Neural-network predictions for possibly hypothetical materials (not calculations).

Calculations on Ir2FeTi2MgSi2 (P-4m2, no. 115) with ML-r2SCAN yield a magnon bandwidth of 186 meV.

With ML-r2SCAN, we obtain for the copper nickel tin telluride Cu6NiSnTe8 (F-43m, no. 216) a magnon bandwidth of 103 meV.

Calculations on Cr3K2BrClF6 (P-1, no. 2) with ML-r2SCAN+U yield a magnon bandwidth of 16.3 meV.

Calculations on the magnesium cobalt oxide Mg2CoO4 (Fd-3m, no. 227) with ML-r2SCAN yield a magnon bandwidth of 23.7 meV.